Surrogate-model predictions

{"compound": "Fm-3m LaBi(100)/P-4m2 InGaP₂(112) [zincblende (110)]", "method": "surrogate r²SCAN+rVV10", "remark": "this method failed a lab check: work of separation", "work of separation [J/m²]": 0.81}
{"compound": "P2₁/c BaO₂H₂(001)/Pm-3m RbCaF₃(100)", "method": "surrogate r²SCAN+rVV10", "work of separation [J/m²]": 0.79}
{"compound": "R-3m LiPb(01-12)/F-43m LiZnP(110)", "method": "surrogate r²SCAN+rVV10", "remark": "this method failed a lab check: work of separation", "work of separation [J/m²]": 0.68}
{"compound": "Pnma SrCaGe(001)/R-3 ZnSnF₆(01-12)", "method": "surrogate r²SCAN+rVV10", "work of separation [J/m²]": 1.88}
{"compound": "Au(111) on a WO₃(010) (monoclinic tungsten trioxide structure) substrate", "method": "surrogate r²SCAN+rVV10", "remark": "this method failed a lab check: a work of adhesion's change between two substrates", "work of separation [J/m²]": 0.38}
{"compound": "Fm-3m YSe(100)/Fm-3m Pb(111)", "method": "surrogate r²SCAN+rVV10", "work of separation [J/m²]": 0.76}
{"compound": "P-3m1 HfSe₂(0001)/I4₁/amd ScPO₄(100)", "method": "surrogate r²SCAN+rVV10", "work of separation [J/m²]": 0.23}
{"compound": "I4/mmm ZrH2(101) on Cmc21 Si2N2O(010)", "method": "surrogate r²SCAN+rVV10", "remark": "this method failed a lab check: work of separation", "work of separation [J/m²]": 1.94}
{"compound": "P63/mcm Ti5Si3(10-10) on Pm-3m Ti3InN(110)", "method": "surrogate r²SCAN+rVV10", "work of separation [J/m²]": 4.57}
{"compound": "I-42d ZnSnP₂(101)/P3₁21 BaZnO₂(01-12)", "method": "surrogate r²SCAN+rVV10", "work of separation [J/m²]": 1.36}
{"compound": "P6₃/mmc Mg(10-10)/P6₃/mmc Zr(10-11)", "method": "surrogate r²SCAN+rVV10", "work of separation [J/m²]": 2.21}
{"compound": "Fm-3m ZrC(100)/F-43m BAs(110)", "method": "surrogate r²SCAN+rVV10", "remark": "this method failed a lab check: work of separation", "work of separation [J/m²]": 2.13}
{"compound": "Pm-3m PrHg(111)/P4/mmm MnIr(101)", "method": "surrogate r²SCAN+rVV10", "work of separation [J/m²]": 2.84}
{"compound": "Ca(001) on a WO₂(100) (tugarinovite structure) substrate", "method": "surrogate r²SCAN+rVV10", "remark": "this method has passed no lab check, and failed one on pairs that react", "work of separation [J/m²]": 2.15}
{"compound": "Ccce AuSn₄(010)/Immm Nb₃B₄(001)", "method": "surrogate r²SCAN+rVV10", "work of separation [J/m²]": 2.61}
{"compound": "R-3m KNdTe₂(10-14)/Cmcm InI(010)", "method": "surrogate r²SCAN+rVV10", "work of separation [J/m²]": 0.48}